Estimates for ideal, clean interfaces

Calculations on a film of rhombohedral RbDyS2(11-20) on A-type Nd2O3(01-11) with ML-r2SCAN+rVV10 yield a work of separation W_sep of 1.18 J/m².
Calculations on a film of delafossite PtCoO2(0001) on hexagonal NbSe2(0001) with ML-r2SCAN+rVV10 yield a work of separation W_sep of 3.01 J/m².
Calculations on a film of PbFCl-type BaHCl(001) on cubic HfO2(111) with ML-r2SCAN+rVV10 yield a work of separation W_sep of 0.35 J/m².
Calculations on Fm-3m Co2MnGa(111) on Fm-3m Pt(110) with ML-r2SCAN+rVV10 yield a work of separation W_sep of 5.3 J/m².
Calculations on P-421c Pd4Se(100) on P6/mmm HfB2(11-20) with ML-r2SCAN+rVV10 yield a work of separation W_sep of 4.5 J/m².
Calculations on P63/mmc Tb(10-10) on P63/mmc ScAl3C3(0001) with ML-r2SCAN+rVV10 (remark: this method failed a lab check: work of separation) yield a work of separation W_sep of 2.58 J/m².
With ML-r2SCAN+rVV10, we obtain for P63/mmc Zr(10-11) on P63/mmc Ti2AlN(0001) a work of separation W_sep of 3.89 J/m².
Calculations on a film of cubic NiAl(110) on bcc Cs(100) with ML-r2SCAN+rVV10 yield a work of separation W_sep of 0.96 J/m².